Neural-network predictions for real and hypothetical materials (not first-principles results):

Calculations on BiSr₄SbO (Cmcm, no. 63) with ML-r2SCAN+D4 yield a shear modulus of 28.4 GPa.

Calculations on NiMnGe (Pnma, no. 62) with ML-r²SCAN yield a shear modulus of 58 GPa.

With ML-r2SCAN+rVV10, we obtain for C5H4 (P1) a shear modulus of 6.9 GPa.

With ML-r²SCAN, we obtain for Mn₄Si₃ (P2₁/c, no. 14) a shear modulus of 88 GPa.

Calculations on Li11Ca24N36 (Pmmm) with ML-GGA-PBEsol yield a shear modulus of 48.8 GPa.

Calculations on Bi₂Ca₂BaO₇ (I4/mmm, no. 139) with ML-r²SCAN yield a shear modulus of 53 GPa.

With ML-r²SCAN, we obtain for Zn₅BeLa₆ (Immm, no. 71) a shear modulus of 24.7 GPa.

With ML-r2SCAN+rVV10, we obtain for Hg₂CdBa₃Se₉ (I4/m, no. 87) a shear modulus of 17.6 GPa.

Calculations on VNb₃B₈ (C2/c, no. 15) with ML-r2SCAN+rVV10 yield a shear modulus of 226 GPa.

With ML-r2SCAN+U, we obtain for Y8Zr4Ge3N14O7 (P63) a shear modulus of 87 GPa.

Calculations on Ti5W3C8 (R-3m) with ML-r²SCAN yield a shear modulus of 226 GPa.

Calculations on RhSiP (Pmn2₁, no. 31) with ML-r²SCAN yield a shear modulus of 107 GPa.